crystal; space group; functional; remark; estimated Eg [eV]
Ir2RuNi; Pmmm; ML-DFT (r2SCAN); -; 0.00
NiSb2Se4; C2/m; ML-r²SCAN+rVV10; -; 0.52
TaZrTe4; C2/m; ML-r²SCAN+rVV10; -; 0.00
Pd8Ga3AlTiHf3; P1; ML-DFT (r2SCAN); -; 0.00
Co9PuSi4; I4/mcm; ML-DFT (r2SCAN); -; 0.00
Ba4AgIn; P4/mmm; ML-DFT (r2SCAN); -; 0.00
Ba3Sr4(BO3)3F5; P63mc; ML-DFT (r2SCAN); -; 5.16
AgNd5Te6; C2/m; ML-r²SCAN+rVV10; 4f levels left out; 0.00
Co8Cr3TaSi8; Pbam; ML-r²SCAN+rVV10; -; 0.00
CdI2; P42/mnm; ML-DFT (r2SCAN); -; 2.08
K3Ce3PaS8; R-3m; ML-r²SCAN+rVV10; -; 0.36
Na2HgSe2; C2/m; ML-r²SCAN+rVV10; -; 2.03